A fitted model's guesses for materials that may not exist (not first-principles results).

La₂Co₃AuSn₄ [P4̄m2]; ML-r²SCAN; predicted energy gap 0.00 eV
Na₇Nb(SO₄)₆ [R3̄]; ML-r²SCAN; predicted energy gap 3.25 eV
Sr₃Fe₆Si₂P₄Pt₁₄ [Immm]; ML-r²SCAN; predicted energy gap 0.00 eV
LiVHP3O10 [Pca21]; ML-r2SCAN+U; predicted energy gap 1.51 eV
CaN₆Sn [P6₃mc]; ML-TASK; predicted energy gap 2.73 eV
LiTlS [P4/nmm]; ML-r²SCAN; predicted energy gap 1.41 eV
SrLaVSe4S2 [P21]; ML-r2SCAN+rVV10; predicted energy gap 0.50 eV
CuGe₈Se₈ [R3m]; ML-r²SCAN; predicted energy gap 0.00 eV
In₃Ti₂N₅ [P3̄]; ML-r²SCAN; predicted energy gap 0.00 eV
Sc₃Hf [Pmm2]; ML-r²SCAN; predicted energy gap 0.00 eV
Mn₄ZnRh₁₀Al [P4mm]; ML-r²SCAN; predicted energy gap 0.00 eV
YCoRu [Pmmm]; ML-r²SCAN; predicted energy gap 0.00 eV
Mg2Ag3Ga2 [Immm]; ML-r²SCAN; predicted energy gap 0.00 eV
PdGe₄ [Cmmm]; ML-r²SCAN; predicted energy gap 0.00 eV
ZrRu2 [P63/mmc]; ML-r²SCAN; predicted energy gap 0.00 eV
Sb2Te3 [Cmc21]; ML-r2SCAN+D4; predicted energy gap 0.40 eV